Estimates, from a fitted model

For each compound: ML-estimated fundamental gap [eV]; ML-estimated Debye characteristic temperature [K]; ML-estimated melting temperature [kelvin]; ML-estimated highest Γ-point phonon frequency [cm⁻¹]
Cs0.76Rb0.24SnI3 (space group Pnma) | 1.53 113 660 129
SnMnN2 (space group Pna2_1) | 1.28 438 1600 674
PTa24O41 | 0.37 401 2200 794
Ga3Ba3As5 | 0.90 235 1400 258
BiHf2KO6 | 3.42 402 2000 778
AgEu0.05S4ScSn0.95 | 1.44 254 1300 361
Li0.5Zn0.53Sn1.5Al0.47N3 | 2.18 482 1600 786
La2MgRuO6 | 0.76 430 2000 697